Output of a DFT surrogate for known or invented materials

1. GdVO2 (space group R-3m): ML-r²SCAN+U and HSE06 total (electronic + ionic) dielectric constant 16
2. CrNbVO6 (space group P42nm): ML-r²SCAN+U and HSE06 total (electronic + ionic) dielectric constant 67